Learned estimates of DFT results for real and hypothetical materials

Task: estimate the ML-HSE06 result for the (1110) surface of Cr2GdO8Y in #119 (from the bulk band edges).
Answer: IP 6.6 eV

Q: What does ML-HSE06 give for the (001) surface of As4B2CdGe in #121 (from the bulk band edges)?
A: The IP is 5.0 eV.

Task: estimate the ML-HSE06 result for the (001) surface of LaNaNiO6W in #11 (from the bulk band edges).
Answer: IP 5.9 eV

Task: estimate the ML-r²SCAN+U result for the (11-3) surface of BaF7MnZn in #14 (from the bulk band edges).
Answer: IP 7.3 eV

Task: estimate the ML-r2SCAN result for the (110) surface of O12P4Ta in #88 (from the bulk band edges).
Answer: IP 6.3 eV

Q: What does ML-r²SCAN+rVV10 give for the (110) surface of AcAl3O7Sr in #35 (from the bulk band edges)?
A: The IP is 6.4 eV.

Task: estimate the ML-r²SCAN+rVV10 result for the (11-20) surface of germanium(II) iodide (GeI2) in #176 (from the bulk band edges).
Answer: IP 5.8 eV

Q: What does ML-HSE06 give for the (112) surface of Cl4LiLu in #88 (from the bulk band edges)?
A: The IP is 9.0 eV.

Q: What does ML-r²SCAN+U give for the (01-1) surface of Cu2MnO7P2 in #2 (from the bulk band edges)?
A: The IP is 6.0 eV.

Q: What does ML-HSE06 give for the (102) surface of CuLuTe2 in #122 (from the bulk band edges)?
A: The IP is 5.4 eV.

Task: estimate the ML-HSE06 result for the (111) surface of Ca2F7Rh in #29 (from the bulk band edges).
Answer: IP 8.0 eV

Task: estimate the ML-r²SCAN+rVV10 result for the (100) surface of Cs4Cu3AuTe14Se2 in P1 (from the bulk band edges).
Answer: IP 4.4 eV

Q: What does ML-r2SCAN give for the (001) surface of Ba2Ni3O5 in #71 (from the bulk band edges)?
A: The IP is 2.3 eV.

Task: estimate the ML-r²SCAN+U result for the (201) surface of neodymium cobaltate (NdCoO3) in #12 (from the bulk band edges) (remark: 4f levels left out).
Answer: IP 5.5 eV

Task: estimate the ML-r2SCAN result for the (110) surface of Si2B8Sb6O31 in Fdd2 (from the bulk band edges).
Answer: IP 8.8 eV

Q: What does ML-HSE06 give for the (100) surface of caesium tetrabromozincate (Cs2ZnBr4) in #62 (from the bulk band edges)?
A: The IP is 6.7 eV.